{"compound": "trimolybdenum silicide", "space_group": "Pm-3n, cubic", "system": "(100) face", "method": "ML-DFT (r2SCAN)", "electron work function [eV]": 4.31}